Machine-learned estimates follow: all values approximate what the named method would give, and none is a calculation or measurement. Some random noise has been added.

With the surrogate HSE06 functional, the interstitial binding energy (relative to the existing neutral cluster and a distant neutral interstitial, positive if bound) for the dopant-decorated vacancy GeV in Si with an interstitial W atom attached works out to 3.5 eV.
For one Ti atom in an interstitial position trapped by a dopant-vacancy complex of composition SeV in Ge (Fd-3m), the interstitial trapping energy (energy before capture minus energy after, neutral charge states throughout) at the surrogate HSE06 level of theory is 3.0 eV.
Turning to the vacancy-dopant cluster P3AsV in Si, the surrogate HSE06 vacancy-dopant cluster binding energy (amount by which the neutral cluster lies below all its isolated neutral parts) amounts to about 7.50 eV.
Note on Ga substituting for Ge and Co occupying one Si site on neighbouring sites in SiGe, ordered as zinc blende (the real alloy is random) (remark: all defects neutral): pair binding energy with surrogate HSE06 is about 0.0 eV.
For reference, the surrogate HSE06 trapping energy (energy released when the neutral cluster binds one more neutral interstitial) for the defect in germanium made by adding interstitial Cl to the vacancy-centred S2V cluster is 2.9 eV.
For a single N interstitial trapped by a vacancy decorated with two B on adjacent substitutional sites in Si (Fd-3m), we find the surrogate HSE06 neutral-interstitial binding energy to be about 3.4 eV.
With the surrogate HSE06 functional, the defect-defect binding energy for the nearest-neighbour pair of the Pd_Si substitutional defect and interstitial H in SiGe, ordered as zinc blende (the real alloy is random) (remark: all defects neutral) works out to 2.3 eV.
Result for the Ta-on-Si substitution and Mn at a site normally held by Ge side by side in SiGe (F-43m), surrogate HSE06 level, binding energy (neutral pair relative to its separate neutral parts, positive if bound): 2.42 eV.
Question: For a single Re atom replacing Si immediately neighbouring Cr at a site normally held by Si in SiGe (F-43m), what is the neutral-state binding energy in surrogate HSE06? Answer: 0.5 eV.
For a pair of adjacent defects in Si comprising one H atom in place of a host Si atom and Fe at an interstitial site, we find the surrogate HSE06 association energy (energy released on pairing, with all species neutral) to be 2.4 eV.
The surrogate HSE06 prediction for the neutral-pair binding energy of substitutional Mg directly beside an extra Pd atom between lattice sites in Ge is 1.9 eV.
The neutral-pair binding energy obtained with surrogate HSE06 for a defect pair in Si (Fd-3m) with interstitial C next to Bi substituting for Si is about 1.1 eV.
If you need the trap binding energy (last interstitial only, all species neutral, positive if trapped) for Ge containing vanadium at an interstitial site attached to a vacancy decorated with three In on adjacent substitutional sites, surrogate HSE06 gives 2.07 eV.
For reference, the surrogate HSE06 neutral-pair binding energy for the nearest-neighbour pair of interstitial Fe and substitutional Au on the Si site in SiGe (F-43m) is 1.1 eV.
For the binding energy (energy released when two neutral defects form a neutral pair) of Mn substituting for Ge as a nearest neighbour of the vanadium-on-Ge substitution in SiGe (F-43m), surrogate HSE06 yields about 1.12 eV.
